Approximate values: calculated results with some random noise added.

We report the approximate DFT-HSE06 (+/3+) transition level above the valence band for the N-F pair (N_{O}–F_{i}) in c-In2O3 (remark: N_O–F_i(+3) can rearrange into a lower defect; N_O–F_i(+3) is lower with its parts further apart; N_O–F_i(+1) can rearrange into a lower defect; the host may rearrange around N_O–F_i(+1); N_O–F_i can rearrange into a lower defect) as 1.16 eV.
Note on the In-Cu pair (In_{Hf}–Cu_{i}) in m-HfO2: (+/2+) double donor level above the valence band with approximate DFT-HSE06 is 0.75 eV.
For the In-vacancy pair (InSn–VO) in alpha-SnO (P4/nmm), approximate DFT-HSE06 gives the (-/+) transition level above the valence band as 0.35 eV.
Property: (-/0) acceptor level above the valence band; system: the Mg-Sc pair (MgTi–ScTi) in tetragonal SrTiO3 (I4/mcm) (remark: sensitive to the host's soft mode; the perfect host can distort, which the reference lacks; Mg_Ti–Sc_Ti(0) has rearranged away from the named sites; the host may rearrange around Mg_Ti–Sc_Ti(0); Mg_Ti–Sc_Ti(-1) has rearranged away from the named sites; the host may rearrange around Mg_Ti–Sc_Ti(-1)); approximate DFT-HSE06 value: 0.64 eV.
When the Sr-H pair (Sr_{Hf}–H_{i}) in polar orthorhombic HfO2 (Pca2_1) (remark: the host may rearrange around Sr_Hf–H_i(+2); the host may rearrange around Sr_Hf–H_i(+1)) is treated with approximate DFT-HSE06, the (+/2+) double donor level above the valence band is about 1.01 eV.
If you need the (3+/5+) transition level above the valence band for the Mg-S pair (MgGa–SO) in monoclinic Ga2O3 (remark: Mg_Ga–S_O(+5) has rearranged away from the named sites; Mg_Ga–S_O(+5) may not be converged), approximate PBE0 gives 2.03 eV.
Entry for Li on Ga's site next to Zn on Ga's site in β-Ga2O3 (C2/m): approximate PBE0 (2-/-) double acceptor level above the valence band = 2.03 eV.
Approximate PBE0 predicts the (+/2+) double donor level above the valence band for the La-H pair (La_{Hf}–H_{i}) in hafnon (HfSiO4) to be 0.5 eV.
Note on the N-Si pair (NO–SiAl) in α-Al2O3 (R-3c) (remark: N_O–Si_Al(+4) may not be converged): (3+/4+) transition level above the valence band with approximate DFT-r2SCAN is about -0.74 eV.
The approximate DFT-HSE06 value of the (-/+) transition level above the valence band for interstitial H in cubic Y2O3 (Ia-3) is 3.99 eV.
With approximate DFT-HSE06, the (0/+) donor level above the valence band for the S-Ti pair (SO–TiGa) in beta-Ga2O3 (C2/m) is about 3.62 eV.
In the case of the F-N pair (FO–NO) in A-type La2O3 (remark: F_O–N_O(+1) is lower with its parts further apart), the (0/+) donor level above the valence band from approximate DFT-HSE06 is 2.54 eV.
With approximate DFT-r2SCAN, the (0/+) donor level above the valence band for the Mo-O pair (Mo_{In}–O_{i}) in cubic In2O3 is about 1.97 eV.
The predicted (-/0) acceptor level above the valence band for the Ga-Y pair (GaHf–YHf) in HfZrO4 (Pc, an ordered alloy) (remark: the host may rearrange around Ga_Hf–Y_Hf(0)), using approximate DFT-HSE06, is 1.05 eV.
As for La on Ca's site next to La on Ca's site in CaF2 (Fm-3m), the (0/+) donor level above the valence band with approximate DFT-r2SCAN comes out at 6.1 eV.
This section concerns B on Si's site next to S on Si's site in diamond cubic Si (Fd-3m), whose (0/+) donor level above the valence band in approximate DFT-r2SCAN is about 0.98 eV.
Result for the Ti-N pair (Ti_{Hf}–N_{i}) in monoclinic HfO2 (remark: Ti_Hf–N_i can rearrange into a lower defect), approximate DFT-r2SCAN level, (-/+) transition level above the valence band: about 1.9 eV.
Q: What is the approximate DFT-r2SCAN (0/+) donor level above the valence band for the C-C pair (C_{i}–C_{i}) in C (Fd-3m)? A: -0.06 eV.
